Surrogate-model predictions

α-quartz SiO2, Hf dopant on a Si site paired with a B dopant on a Si site by ML-estimated HSE06 => binding energy of the complex ((B_{Si}-Hf_{Si})^- from B_{Si}^- + Hf_{Si}^0, isolated defects minus complex) 0.31 eV
bromellite (BeO), Si dopant on a Be site paired with a C dopant on an O site by estimated HSE06 => binding energy of the complex ((C_{O}-Si_{Be})^4- from C_{O}^2- + Si_{Be}^2-, isolated defects minus complex) -0.19 eV
wurtzite GaN (space group P63mc), S on N's site next to a vacancy of N by ML-predicted HSE06 => binding energy of the complex ((S_{N}-V_{N})^0 from S_{N}^+ + V_{N}^-, isolated defects minus complex) 1.03 eV
h-BN (space group P63/mmc, No. 194), O dopant on a N site paired with a F dopant on a N site by ML-HSE06 => binding energy of the complex (EF at the CBM, isolated defects minus complex) 2.05 eV
zinc-blende CdTe (space group F-43m, No. 216), Ge dopant on a Cd site paired with an Ag dopant on a Cd site by ML-predicted HSE06 => binding energy of the complex (EF at midgap, isolated defects minus complex) 0.63 eV
beta-Ga2O3 (space group C2/m, No. 12), P dopant on an O site paired with a N dopant on an O site by ML-predicted HSE06 => binding energy of the complex (neutral defects, isolated defects minus complex) 1.87 eV
zinc-blende GaAs (space group F-43m, No. 216), W dopant on a Ga site paired with a Te dopant on an As site by surrogate HSE06 => binding energy of the complex (EF at the CBM, isolated defects minus complex) 0.72 eV
monoclinic HfO2 (space group P21/c), As on Hf's site next to Lu on Hf's site by surrogate HSE06 => binding energy of the complex (neutral defects, isolated defects minus complex) 3.46 eV
diamond cubic Si (space group Fd-3m), Mo on Si's site next to interstitial Cr by ML-predicted HSE06 => binding energy of the complex ((Mo_{Si}-Cr_{i})^2+ from Mo_{Si}^+ + Cr_{i}^+, isolated defects minus complex) 0.22 eV
α-Al2O3, interstitial Li paired with a missing O atom by ML-predicted HSE06 => binding energy of the complex ((V_{O}-Li_{i})^+ from V_{O}^0 + Li_{i}^+, isolated defects minus complex) 1.02 eV
hexagonal La2O3 (space group P-3m1), N on O's site next to Ti on La's site by estimated HSE06 => binding energy of the complex (neutral defects, isolated defects minus complex) 2.06 eV
zinc-blende GaSb (space group F-43m, No. 216), Re dopant on a Ga site paired with a Nb dopant on a Ga site by surrogate HSE06 => binding energy of the complex ((Nb_{Ga}-Re_{Ga})^0 from Nb_{Ga}^0 + Re_{Ga}^0, isolated defects minus complex) 0.15 eV
4H-SiC (space group P63mc, No. 186), F dopant on a C site paired with an As dopant on a C site by estimated HSE06 => binding energy of the complex ((As_{C}-F_{C})^+ from As_{C}^+ + F_{C}^0, isolated defects minus complex) 1.16 eV
wurtzite AlN, Zn dopant on an Al site paired with an As dopant on an Al site by estimated HSE06 => binding energy of the complex ((As_{Al}-Zn_{Al})^3- from As_{Al}^2- + Zn_{Al}^-, isolated defects minus complex) -0.72 eV
anatase TiO2 (space group I41/amd, No. 141), P dopant on an O site paired with a Mg dopant on a Ti site by ML-predicted HSE06 => binding energy of the complex ((Mg_{Ti}-P_{O})^3- from Mg_{Ti}^2- + P_{O}^-, isolated defects minus complex) -0.32 eV
monoclinic ZrO2 (space group P21/c, No. 14), Zr-on-O antisite paired with a Ca dopant on a Zr site by ML-HSE06 => binding energy of the complex (neutral defects, isolated defects minus complex) 6.44 eV